A fitted model's guesses for possibly hypothetical materials (not simulated directly)

Calculations on Be2Al2BCN3 (R3m, #160) with ML-r2SCAN+rVV10 yield an energy of formation of -1.04 eV/atom. With ML-r2SCAN+rVV10, we obtain for CsY2Ag3Te5 (Cmcm) a mean lattice thermal conductivity with one isotope of each element at 300 K by the Boltzmann equation in r2SCAN of 0.73 W/(m K).